Machine-learning estimates, not calculations

Within ML-HSE06, Ti on the Mo sublattice immediately neighbouring the Be-on-Mo substitution in 2H-MoS2 (remark: shallow levels aren't counted) is found to have an energy of the -1/-2 transition above the valence band top of 0.69 eV.